Surrogate-model predictions

compound & system & theory & result \\
\hline
polar orthorhombic HfO2 & nearest-neighbor pair of interstitial nickel and a nitrogen atom occupying an oxygen site & estimated HSE06 & binding energy at E_F = the conduction band's bottom 0.07 eV \\
4H-SiC & empty C lattice site next to interstitial Cu & ML-predicted HSE06 & binding energy for v_C(0) + Cu_i(+1) → v_C–Cu_i(+1) 2.08 eV \\